Estimated by a model fitted to DFT

- ZnS, interstitially diffusing Ba with charge +2, zinc-blende: estimated r2SCAN migration barrier 1.12 eV
- Ti in P63/mmc, O_Ti bound to a nearest-neighbour Ti vacancy, hcp: ML-predicted r2SCAN long-range migration barrier 1.31 eV
- SiC in P63mc, +1 state of W_Si–V_Si pair, 4H: ML-estimated r2SCAN migration energy 5.2 eV
- ZnO in P63mc, nitrogen migration by the vacancy mechanism, wurtzite, on O's site, paired with a vacancy of O, charge -1: surrogate r2SCAN migration energy 2.69 eV
- germanium, Ge-site Cl with an adjacent Ge vacancy in the +1 charge state: estimated r2SCAN hopping barrier for long-range diffusion 1.65 eV
- polar orthorhombic HfO2, interstitially diffusing Si in the +2 charge state: ML-HSE06 migration barrier 1.85 eV
- rhombohedral YOF, Na_int(+1): estimated r2SCAN kinetic barrier to long-range diffusion 1.62 eV
- ZrO2, Sn_Zr + V_Zr complex carrying total charge -4, tetragonal: ML-predicted r2SCAN migration barrier 2.97 eV
- Ga2O3 in C2/m, I_O-V_O pair in the +1 charge state, β-phase: ML-predicted r2SCAN activation energy for migration 3.7 eV
- α-Al2O3, substitutional Ni on the Al sublattice diffusing with a Al vacancy in the -2 charge state: ML-predicted HSE06 activation energy for migration 2.54 eV
- Cu in Fm-3m, Sc migration by the vacancy mechanism, fcc, on Cu's site, paired with a vacancy of Cu: ML-r2SCAN migration barrier 0.81 eV
- BN in P63/mmc, interstitial Bi, q = +1, hexagonal: ML-predicted r2SCAN migration barrier 0.22 eV
- SiGe in F-43m, migration of interstitial carbon, ordered zinc-blende, charge -2: ML-r2SCAN migration energy 0.83 eV
- YF3 in Pnma, interstitial copper diffusion, orthorhombic, charge +1: estimated r2SCAN rate-limiting migration barrier 1.13 eV
- Ag in Fm-3m, substitutional Pt on the Ag sublattice diffusing with a Ag vacancy, fcc: ML-predicted r2SCAN migration barrier 0.91 eV
- zinc-blende AlAs, W interstitial carrying total charge +1: estimated HSE06 migration enthalpy 1.57 eV